# Estimates from a network trained on simulations for known or invented materials (not simulated directly)

[ML-r²SCAN+U shifted to the HSE06 gap] alpha-PbO2-type zinc fluoride: refractive index at 589 nm (along c) = 1.52
[ML-r²SCAN+rVV10 shifted to the HSE06 gap] rhombohedral AcMgPbCl [R-3m]: refractive index at 589 nm (along c) = 4.35